Estimated by a model fitted to DFT

Within surrogate HSE06, Re on Ca's site next to Ta on Ca's site in CaF2 (Fm-3m) (remark: shallow levels aren't counted) is found to have a +4/+3 level relative to the VBM of 3.76 eV.
A Te_O substitution next to an extra, interstitial Fe atom in β-Ga2O3 was studied in surrogate HSE06 (remark: shallow levels aren't counted), where its energy of the +1/0 transition above the valence band top equals 3.71 eV.
Within surrogate HSE06, Ti on Si's site next to Y on Si's site in beta-Si3N4 (P63/m) (remark: shallow levels aren't counted) is found to have a thermodynamic charge transition level (+1/0) from the valence band of 0.33 eV.
Within ML-HSE06, a vacancy left by a missing Te atom next to Be at an interstitial site in zinc-blende ZnTe (remark: shallow levels aren't counted) is found to have a ε(+4/+2) − E_V of 0 eV.
Within ML-estimated HSE06, Si replacing a C atom next to an extra, interstitial N atom in C (Fd-3m) (remark: shallow levels aren't counted) is found to have a 0/-1 thermodynamic level (from VBM) of 3.1 eV.
Within surrogate HSE06, the As_N-Ca_Al pair in wurtzite AlN (P63mc) (remark: shallow levels aren't counted) is found to have an energy of the +5/+4 transition above the valence band top of 0.04 eV.
Within estimated HSE06, N at a C site paired with a Cu interstitial in 4H-SiC (remark: shallow levels aren't counted) is found to have a transition level above valence band (+2/0) of 1.9 eV.
As on O's site next to Ge on Ce's site in fluorite CeO2 was studied in ML-HSE06 (remark: shallow levels aren't counted), where its ε(+1/-1) − E_V equals 2.11 eV.
Within ML-HSE06, silicon replacing a zirconium atom beside germanium at a zirconium site in baddeleyite (ZrO2) (remark: shallow levels aren't counted) is found to have a transition level above valence band (0/-2) of 3.73 eV.
Within ML-HSE06, Be on Sn's site next to Hf on Sn's site in litharge-type SnO (remark: shallow levels aren't counted) is found to have a transition level above valence band (-1/-2) of 0.59 eV.
A nearest-neighbor pair of Ti substituting for Zn and Cl at an O site in wurtzite ZnO was studied in ML-HSE06 (remark: shallow levels aren't counted), where its +3/+2 level relative to the VBM equals 1.78 eV.
A complex of copper in place of one aluminum atom and interstitial hydrogen in alpha-Al2O3 (R-3c) was studied in ML-HSE06 (remark: shallow levels aren't counted), where its transition level above valence band (+2/+1) equals 0.13 eV.
Within ML-HSE06, As on Ga's site next to interstitial C in wurtzite GaN (remark: shallow levels aren't counted) is found to have a ε(+4/+3) − E_V of 0.14 eV.
Within ML-predicted HSE06, the Se_O-Zn_In complex in bixbyite In2O3 (remark: shallow levels aren't counted) is found to have a +5/+3 charge-state transition energy above the VBM of 1.05 eV.
Within ML-HSE06, the Zn_La-Mn_i complex in hexagonal La2O3 (remark: shallow levels aren't counted) is found to have a E(+4/+3) − E_VBM of 0.91 eV.
Lu occupying one Zr site and an empty Si lattice site side by side in zircon, ZrSiO4 was studied in estimated HSE06 (remark: shallow levels aren't counted), where its transition level above valence band (+1/0) equals 0.43 eV.
Ga at an O site paired with Si replacing a La atom in rhombohedral perovskite LaAlO3 was studied in surrogate HSE06 (remark: shallow levels aren't counted), where its ε(-1/-2) − E_V equals 4.87 eV.
Substitutional P on the O sublattice paired with Zr at a Hf site in HfO2 (Pca21) was studied in surrogate HSE06 (remark: shallow levels aren't counted), where its +3/+1 charge-state transition energy above the VBM equals 2.4 eV.
Within surrogate HSE06, N at an interstitial site next to Cl at a site normally held by O in alpha-quartz GeO2 (P3121) (remark: shallow levels aren't counted) is found to have a position of the +1/0 level above the VBM of 2 eV.
The complex formed by vanadium at an interstitial site and Cr at an interstitial site in diamond cubic Si was studied in estimated HSE06 (remark: shallow levels aren't counted), where its (1+/0) donor level above the valence band equals 1.06 eV.
Within ML-predicted HSE06, a complex of a F_P substitution and a F atom occupying a P site in zinc-blende GaP (remark: shallow levels aren't counted) is found to have a +2/0 thermodynamic level (from VBM) of 1.1 eV.
Within estimated HSE06, a complex of C at an O site and S substituting for O in HfZrO4 (Pc) (an ordered alloy) (remark: shallow levels aren't counted) is found to have a thermodynamic charge transition level (+8/+6) from the valence band of 1.16 eV.
A B_In substitution next to cadmium in place of one gallium atom in InGaZnO4 (P2/m) (an ordered alloy) was studied in ML-HSE06 (remark: shallow levels aren't counted), where its position of the +2/+1 level above the VBM equals 0.01 eV.
Nb on In's site next to interstitial Li in ZB InP was studied in ML-estimated HSE06 (remark: shallow levels aren't counted), where its position of the +2/+1 level above the VBM equals 0.6 eV.